# Machine-learning estimates for materials that may not exist (not calculations)

ML-r2SCAN+rVV10 with HSE06 band edges run on LuMg(100) [Pm-3m]/BaZrO3(100) [Pm-3m] contact (remark: this method failed a lab check) finished: Schottky barrier to the conduction band = 0.31 eV
ML-r2SCAN run on amorphous 45.4SnO2–17.8Ga2O3–31.9ZnO–4.9In2O3 (mol%) (remark: a learned potential made the glass) finished: low-frequency dielectric constant = 13.9
ML-r2SCAN with hybrid band edges run on a-Mg2Ta2O7 on a GaN substrate (remark: a learned potential made the glass; this method failed a lab check) finished: conduction band offset (barrier for electrons) = 1.67 eV
ML-HSE06 run on Br2H8S14 (C2/c) finished: predicted E_gap = 3.13 eV
ML-r2SCAN with HSE06 band edges run on calcium sulfate (Cmcm), Ca-site Na (Na_{Ca}) (remark: further charges may be stable) finished: acceptor ionization energy (0/-) = 1.64 eV
ML-r2SCAN+rVV10 with HSE06 band edges run on ThNi2(10-11) [P6/mmm]/KN3(001) [I4/mcm] contact (remark: this method failed a lab check) finished: Schottky barrier to the conduction band = 2.43 eV
ML-r2SCAN run on Ge4PtSn4TiV10 (Pmm2) finished: modulus of elasticity in shear = 71 GPa
an ML model of a dielectric-dependent hybrid + spin-orbit coupling run on interface of PbTiO3 with PbGe0.75Ti0.25O3, pseudomorphic on NaNbO3(001) (remark: this method failed a lab check) finished: hole barrier from PbTiO3 into PbTi0.25Ge0.75O3 = 0.24 eV
ML-HSE06 run on Ba24ZnV7O40 (P212121) finished: ion-clamped dielectric constant = 3.86
ML-r2SCAN run on ordered Mg0.5Zn0.5O(11-20) surface (P3m1), from the bulk band edges finished: E_vac − E_VBM = 5.79 eV
ML-r2SCAN run on ScIn3/AlSb(110) metal-semiconductor junction finished: interfacial energy = 0.43 J m-2
ML-r2SCAN+rVV10 run on bismuth (R-3m), Zr in dilute solid solution finished: enthalpy of dissolution of the solute from its elemental form = 0.82 eV
ML-r2SCAN+rVV10, averaged at 300 K run on Ra2Li2HfSbIF6 (P-1) finished: average hole effective mass = 0.95 m_e
ML-r2SCAN run on Mg2Co3Ga (P63/mmc) finished: enthalpy of formation = -0.10 eV per atom
ML-r2SCAN+rVV10 run on film of NbAs2(20-1) [C2/m] on AlPO4(10-10) [P3_121] (remark: this method failed a lab check) finished: ideal work of separation (W_sep) = 0.46 J m-2
ML-r2SCAN+rVV10 with HSE06 band edges run on Fm-3m Cu(111) on I41/amd CaCrO4(100) (remark: this method failed a lab check) finished: Schottky barrier to the conduction band = 0.28 eV
ML-r2SCAN+rVV10 run on C10H14S2 (P312) (remark: without LO-TO splitting) finished: top zone-centre optical mode = 3119 1/cm
ML-r2SCAN+rVV10 with HSE06 band edges run on Mg2NF(001) [I4_1/amd]/Ba2OTe(001) [P4/nmm] interface finished: hole barrier from Mg2NF into Ba2OTe = -0.14 eV
ML-r2SCAN+rVV10 run on amorphous As19Se81 (remark: a learned potential made the glass) finished: gravimetric density = 4.29 g/cm3
ML-r2SCAN run on Co2FeP2Pt8Y2 (I4/mmm) finished: modulus of elasticity in shear = 74 GPa
ML-HSE06 run on CsMo2O8Rh (P-3m1) finished: predicted E_gap = 3.45 eV
ML-r2SCAN with HSE06 band edges run on Ti2N/Ge(110) metal-semiconductor junction (remark: this method failed a lab check) finished: Schottky barrier to the conduction band = 0.54 eV
ML-r2SCAN run on CsO8PaV2 (P-3) finished: predicted E_gap = 3.41 eV
ML-r2SCAN run on amorphous Si0.75Sc0.15Y0.1O0.997N0.585 (remark: a learned potential made the glass) finished: predicted Eg (with band tails) = 3.28 eV
ML-r2SCAN+rVV10 run on Sb2Sr2Te (I4/mmm) (remark: without LO-TO splitting) finished: top zone-centre optical mode = 165 1/cm
ML-r2SCAN run on F2NaNbSe2(10-1) surface (P2_1/c), from the bulk band edges finished: E_vac − E_VBM = 5.89 eV
ML-r2SCAN+rVV10 run on film of WP2(010) [Cmc2_1] on AgI(110) [F-43m] (remark: this method failed a lab check) finished: ideal work of separation (W_sep) = 0.46 J m-2
ML-r2SCAN+rVV10 run on C17H16INO2(10-1) surface (P2_1) finished: E_vac − E_VBM = 5.32 eV
ML-r2SCAN+rVV10 run on AsCsHg(11-23) surface (P6_3/mmc) finished: E_surf = 0.40 J m-2
ML-r2SCAN run on crystalline TcW–a-HfO2 interface, with 2 O/nm² at the interface (remark: a learned potential made the glass; this method failed a lab check) finished: eWF = 4.32 eV
ML-HSE06 + spin-orbit coupling run on In0.5Al0.3125Ga0.1875As/In0.4375Ga0.5625As0.75Sb0.25 on InP(110) (remark: this method failed a lab check) finished: electron barrier from In0.5Al0.3125Ga0.1875As into In0.4375Ga0.5625As0.75Sb0.25 = -0.15 eV
ML-r2SCAN with HSE06 band edges run on LaGa2/Ge(111) metal-semiconductor junction (remark: this method failed a lab check) finished: Schottky barrier to the conduction band = 0.40 eV